Approximate values from a learned model for materials that may not exist (not first-principles results):

cubic SnZn (Pm-3m, No. 221), Sn hopping between interstitial positions, path: the easiest; ML-r²SCAN on a learned potential's paths; activation barrier for hopping 0.02 eV
non-crystalline Si<sub>30.4</sub>Ca<sub>6.7</sub>O<sub>53.4</sub>N<sub>9.4</sub>; ML-r²SCAN with HSE06's shift (remark: a learned potential made the glass; this method failed a lab check); estimated Tauc bandgap E_g 5.96 eV